Properties predicted by machine learning for known or invented materials (not simulated directly).

compound  functional  remark  work of separation [J/m²]
AgMg(110) coating on Ta-terminated TaN(0001) (ε-TaN structure)  ML-r2SCAN+rVV10  this method failed a lab check  3.53